Estimates for ideal, clean interfaces

With surrogate r2SCAN+rVV10, we obtain for SrHg(100) on RuSi(110) (remark: this method failed a lab check: work of separation) a work of separation (WoS) of 2.3 J m-2.
With surrogate r2SCAN+rVV10, we obtain for LaCd(111) on In2Si2O7(110) (remark: this method failed a lab check: work of separation) a work of separation (WoS) of 2.3 J m-2.
Calculations on LaPb3(111) on K3Sb(0001) with surrogate r2SCAN+rVV10 (remark: this method failed a lab check: work of separation) yield a work of separation (WoS) of 0.4 J m-2.
Calculations on Ru(10-10) on Mo2N(100) with surrogate r2SCAN+rVV10 yield a work of separation (WoS) of 4.5 J m-2.
With surrogate r2SCAN+rVV10, we obtain for P63/mmc AlTi4N3(0001) on I4/mmm ZrH2(112) a work of separation (WoS) of 2.9 J m-2.
With surrogate r2SCAN+rVV10, we obtain for Pm-3m ZrRu(111) on P63/mmc Mg(10-11) a work of separation (WoS) of 3.2 J m-2.
Calculations on BaHBr(001) on NaCl(100) with surrogate r2SCAN+rVV10 yield a work of separation (WoS) of 0.2 J m-2.
Calculations on LaGa2(10-12) on Ba3In2O6(001) with surrogate r2SCAN+rVV10 (remark: this method failed a lab check: work of separation) yield a work of separation (WoS) of 1.3 J m-2.
Calculations on Pt2Ge3(100) on NbRu(111) with surrogate r2SCAN+rVV10 yield a work of separation (WoS) of 4 J m-2.
With surrogate r2SCAN+rVV10, we obtain for P6/mmm LaZn5(11-21) on P42/mnm TaO2(100) a work of separation (WoS) of 1.1 J m-2.
Calculations on LaGa2(0001) on Rh2O3(010) with surrogate r2SCAN+rVV10 (remark: this method failed a lab check: work of separation) yield a work of separation (WoS) of 4.2 J m-2.
Calculations on P63/mmc NiAs(10-10) on R-3m KBiS2(10-14) with surrogate r2SCAN+rVV10 (remark: this method failed a lab check: work of separation) yield a work of separation (WoS) of 0.5 J m-2.